At the ML-r²SCAN level, SrCa₃Pd₈ in R3m, #160 shows an imaginary dielectric function ε2 (interband only) at 2 eV of 17.0.
At the ML-r²SCAN level, BaSrCu₂Ge₄O₁₂ in P2₁/c, #14 shows an estimated direct band gap of 1.89 eV.
According to ML-r²SCAN, Sc3MnCo4 in P4/mmm has a degree of transport spin polarisation of 39 %.
According to ML-r²SCAN, Nb₂Cu₂B in Amm2, #38 has an imaginary dielectric function ε2 (interband only) at 3 eV of 17.2.
At the ML-r2SCAN+rVV10 and r2SCAN level, Zn₃Te₂Cl₂ in I2₁3, #199 shows a maximum longitudinal piezoelectric strain coefficient of 3.0 pC/N.
According to ML-HSE06+D3, Lu₂MgAl₄Te₄Se₆ in P-3m1, #164 has a ρ of 5.36 g/cc.
At the ML-r²SCAN level, Si₆Ni₃AsRh₂ in P4/mmm, #123 shows a vt of 3.13 km/s.
According to ML-r²SCAN, PaTiPt₂Zn in I-4m2, #119 has a second-order elastic constant C12 of 142 GPa.
According to ML-r²SCAN, Zr₃Al₂ in P4/mbm, #127 has a width of the hyperbolic region of 0.000 eV.
According to ML-r2SCAN+rVV10 shifted to the HSE06 gap, C₁₄H₉YN₂O₁₀ in P2₁2₁2₁, #19 has a direct absorption edge (α = 1 μm⁻¹) of 3.94 eV.
According to ML-r2SCAN shifted to the HSE06 gap, Sr₆Li₃U₃Au₂S₁₇ in P-1, #2 has a n∞ of 2.41.
According to ML-r²SCAN, Zr₄SiC₂S in P-6m2, #187 has an imaginary dielectric function ε2 (interband only) at 1.5 eV of 23.4.
According to ML-HSE, the (100) surface of Ca3Zn9SnTeO16 in Pmn21 (from the bulk band edges) has an E_vac − E_CBM of 3.05 eV.
According to ML-r2SCAN+rVV10 and r2SCAN, C₁₂H₂₄Br₂CaTa₆O₇ in C2, #5 has an energy harvesting figure of merit in the optimum orientation of 0.39 GPa.
According to ML-r²SCAN, a neutral Ba vacancy in BaMgGa4O8 in Imm2 (Ba-rich) has an unrelaxed defect formation energy of 11.7 eV.
At the ML-r2SCAN+rVV10 level, Rb2AsOF5 in P21 shows a net spin moment of 0.000 μ_B/atom.
At the ML-r²SCAN level, LaBi₃O₆ in R-3, #148 shows a refr. index of 2.27.
At the ML-r²SCAN level, BaMg5Sn4Se6S8 in P-1 (at 300 K) shows a median lifetime of heat-carrying phonons of 5.6 ps.
According to ML-r2SCAN+rVV10, Pm-3m RbAu(110) on Cmcm ScGe(010) has a shortest nearest-neighbor distance across the interface of 2.76 Å.
According to ML-r²SCAN, Nd₂Pd₄GaSn in R-3m, #166 has an atomic volume of 20.2 A^3/atom.
At the ML-r²SCAN level, La₂Ga in Pnnm, #58 shows a spectral reflectance R(λ) at 650 nm of 62.1 %.
According to ML-r²SCAN, Ba6FeIr2Ru3 in C2/m has an imaginary dielectric function ε2 (interband only) at 1.5 eV of 15.6.
At the ML-r2SCAN, against HSE06's band edges level, an interstitial F atom (Fᵢ) in BeZnSiGeAsP₃ in P-1, #2 shows an ionisation energy of the defect's deepest level with respect to the closer band edge of 0.459 eV.
According to ML-r2SCAN+rVV10, a ThNi₂(10-10) (P6/mmm)/Nb₂GaC(0001) (P6₃/mmc) junction has a shortest nearest-neighbor distance across the interface of 2.45 Å.